SnHgAg$_2$Se$_4$ (No. 121) / ML-r²SCAN+rVV10 (remark: without LO-TO splitting) / highest phonon wavenumber at q = 0 (without LO–TO splitting): 228 cm-1
Ga₃TmAl₈ (Pbam) / ML-DFT-r2SCAN / Drude plasma frequency: 7.0 eV